# Properties predicted by machine learning for possibly hypothetical materials

[ML-DFT (r2SCAN)] SrZrV2O8 [C2/m]: minimum lattice thermal conductivity = 1.0 W/(m K)
[ML-DFT (r2SCAN)] Na4BeCr2SnS8 [Cm, monoclinic], evaluated at temperature T = 300 K: median free path (heat carriers) = 19 nm